Output of a DFT surrogate for materials that may not exist.

Within ML-r2SCAN with HSE06 band edges, the Zr5Pb3/Si(100) interface, with Se segregated at the interface (remark: this method failed a lab check) is found to have a barrier height ΦBn of 0.25 eV.
Within ML-r2SCAN+rVV10 with HSE06 band edges, a TaIr3(111) contact on Mg2NF(001) (remark: this method failed a lab check) is found to have a barrier height ΦBn of 1.69 eV.
Within ML-DFT (r2SCAN), Ti3Hf on amorphous HfSiO4 (remark: a learned potential made the glass; this method failed a lab check) is found to have an effective work function of 3.94 eV.
Within ML-r2SCAN with HSE06 band edges, As at the Sb position (As(Sb)) in SrGa2Sb2 (strontium gallium antimonide) (space group P2/m) (in the growth regime where the defect forms most readily) (remark: further charges may be stable) is found to have a formation energy with the Fermi level at midgap of 0.08 eV.
Within ML-DFT (r2SCAN), Sr2PdAuP2 (strontium palladium gold phosphide) (space group Ccce) is found to have a shear modulus of 37.1 GPa.
Within ML-RPBE, a (201)-oriented surface of Sc2WB2 (scandium tungsten boride) (space group P4/mbm) is found to have a RPBE adsorption energy of O of -2.72 eV.
O at the Sb position (O(Sb)) in Rb3Sb (rubidium antimonide) (space group P6_3/mmc) (in the growth regime where the defect forms most readily) was studied in ML-r2SCAN+rVV10 with HSE06 band edges (remark: further charges may be stable), where its formation energy with the Fermi level at midgap equals 0.89 eV.
Ru3Pb/a-HfO2 was studied in ML-DFT (r2SCAN) (remark: a learned potential made the glass; this method failed a lab check), where its effective work function equals 4.30 eV.
The (021) surface of AgNi(VO3)2 (space group C2/c) (from the bulk band edges) was studied in ML-r2SCAN+U, where its ionization energy equals 6.09 eV.
Within ML-DFT (r2SCAN), ScCs3Ge2O6F2 (space group P-3m1) is found to have a shear modulus of 30.6 GPa.
Within ML-r2SCAN and r2SCAN+rVV10, SnCaSbP (space group I2_12_12_1) is found to have a static k value of 19.0.
Within ML-r2SCAN+rVV10, AgAlNa2GeAs4 (space group P2_1) is found to have a shear modulus of 21.4 GPa.